crystal & symmetry & system & theory & remark & result \\
\hline
Mn & I-43m & dilute Sr solute & ML-r²SCAN & - & heat of solution ΔH_sol from the pure element 2.50 eV \\
cubic N4Si2Sn & Fd-3m & (100) face & an ML model of the study of adsorption in HSE06 (starting from r2SCAN's structures) & - & HSE06 adsorption energy of H -1.70 eV \\
Fe2Mn2O7 & Fd-3m & - & ML-r2SCAN, quasi-harmonic to first order & - & average linear CTE at room temperature (r2SCAN) 9.1 10⁻⁶/K \\
NaNd3GeS7 & P63 & at 300 K & ML-r²SCAN & - & κ_lat without phonon-isotope scattering 2.33 W/mK \\
monoclinic AsRhSr2 & P21/m & (011) face & ML-RPBE & - & specific surface energy 0.50 J/m^2 \\
In0.125Ga0.875As/Al0.9375Ga0.0625As heterojunction on a (001) InP substrate & - & - & ML-HSE06+SOC & this method failed a lab check & valence band offset ΔEv (positive if lower in Al0.9375Ga0.0625As) 0.50 eV \\
orthorhombic NiP8Si3V4 & Pnma & - & ML-r²SCAN & - & ρ(300 K) 56 μΩ cm \\
rhombohedral Co2Cu3FeIn4Pd6 & R3m & (0001) face & ML-PBEsol & - & workfunction 4.58 eV \\
orthorhombic Nb2PtY & Pmmn & (102) face & ML-r²SCAN & - & specific surface energy 1.79 J/m^2 \\
a-Al–Si–O (29 at.% Al, 9.2 at.% Si and 61.8 at.% O) & - & - & an ML model of a learned potential & - & density 2.76 g/cm^3 \\
a-Al–Te–La–O (17.8 at.% Al, 11 at.% Te, 9.1 at.% La and 62.2 at.% O) & - & - & ML-r²SCAN & a learned potential made the glass & static dielectric constant ε0 14.5 \\
hexagonal Mg(0001) on pyrochlore Gd2Ti2O7(100) & - & - & ML-r2SCAN+rVV10 with HSE06 band edges & this method failed a lab check; 4f levels left out & ΦBn 0.44 eV \\
Cr(110) on MgO(001) (rock salt structure) & - & - & ML-r2SCAN+rVV10 with HSE06 band edges & - & ΦBn 2.91 eV \\
tetragonal SrWO4(001) deposited on P-Ti3AlC(100) & - & - & ML-r2SCAN+rVV10 & this method failed a lab check & work per unit area to separate the interface into two free surfaces 1.94 J/m^2 \\
monoclinic GaIn2Mg3Pt2 & Cm & - & ML-r²SCAN & - & shear modulus of elasticity 38.2 GPa \\
Fe(110) in contact with ZrO2-terminated BaZrO3(001) (cubic perovskite structure) & - & - & ML-r2SCAN+rVV10 with HSE06 band edges & - & ΦBn 1.34 eV \\
body-centered cubic Li(110) deposited on orthorhombic AlInN2(010) [wurtzite (10-10)] & - & - & ML-r2SCAN+rVV10 & this method failed a lab check & work per unit area to separate the interface into two free surfaces 2.28 J/m^2 \\
Fm-3m BaF2(110) on Fd-3m Si(100) & - & - & ML-r2SCAN+rVV10 & this method failed a lab check & work per unit area to separate the interface into two free surfaces 0.68 J/m^2 \\
orthorhombic CsKMo3S8Sb3 & Cmc21 & - & ML-r²SCAN & - & estimated Eg 0.30 eV \\
Ag2ZrO5 & Cmcm & (001) surface, from the bulk band edges & ML-r²SCAN & - & valence band maximum below the vacuum level 6.20 eV \\
monoclinic K2Ni2PuS4 & C2/m & - & ML-rev-vdW-DF2 & - & heat of formation -1.16 eV/atom \\
triclinic Al2BBe2Cl2Ta3 & P-1 & (1-10) face & ML-r²SCAN & - & workfunction 4.34 eV \\
trigonal AgInP2Sr & P3m1 & - & ML-r²SCAN & - & bulk modulus 62 GPa \\
orthorhombic magnesium selenite & Pnma & N on the O site & ML-HSE06 & further charges may be stable & (-1/0) defect level above the top of the valence band 2.11 eV \\